ML-r2SCAN meta-GGA gives the (111) surface of CaSO (space group Cmcm) a surface energy σ of 0.48 J m-2. ML-DFT (PBEsol) gives a (101)-oriented surface of Cr3B4 (space group Immm) a surface energy σ of 2.95 J m-2. ML-r2SCAN+rVV10 gives Pnma La2TiO5(001) on P-3m1 CaMg2Sb2(10-11) (remark: this method failed a lab check) a separation work of 1.08 J m-2. ML-r2SCAN meta-GGA gives Sc4Au3Zn (space group R-3m) an estimated bandgap energy of 0.00 eV. ML-r2SCAN+rVV10 with HSE06 band edges gives monolayer MoSi2N4 on Ga(010) (remark: this method failed a lab check) an E_c − E_F at the interface of 0.79 eV. ML-r2SCAN+U gives NiAlF6 (space group R-3) (temperature: 300 K) an isotope-pure lattice thermal conductivity (LTC) of 13.9 W/m-K. ML-r2SCAN+rVV10 with HSE06 band edges gives Ba(110) on NaCl(001) (rock salt structure) an E_c − E_F at the interface of 0.87 eV. ML-r2SCAN meta-GGA gives La3Y3Ge8Rh4 (space group C2/m) a plasma frequency ω_p of 2.58 eV. ML-r2SCAN with HSE06 band edges predicts that the Cd2SeTe(001)/PdGa interface (remark: this method failed a lab check) has an E_c − E_F at the interface of 0.10 eV. ML-r2SCAN+U, with HSE06's ε∞ predicts that Ba2BiIrO6 (space group P4/mcc) has a total (electronic + ionic) dielectric constant of 52.6. ML-r2SCAN+rVV10 gives amorphous As50Ge10Te40 (remark: a learned potential made the glass) a formation energy E_f of 0.10 eV per atom. ML-r2SCAN meta-GGA gives CrTi6S12 (space group C2/m) an estimated bandgap energy of 0.00 eV. ML-HSE06 hybrid DFT gives S at the F position in ZnF2 (space group P42/mnm) (remark: further charges may be stable) a transition level ε(+/0) measured from the VBM of 1.70 eV. ML-HSE06 hybrid DFT gives In vacancy in NaHg2InO4 (space group Cm) (remark: further charges may be stable) a transition level ε(+/0) measured from the VBM of 0.93 eV. ML-HSE06 hybrid DFT predicts that BiHf7Zr8O32 (space group P-42m) has an estimated bandgap energy of 1.90 eV. ML-HSE06 hybrid DFT gives an interstitial H atom in In2SnO5 (space group Cmcm) (remark: further charges may be stable) a transition level ε(+/0) measured from the VBM of 2.91 eV.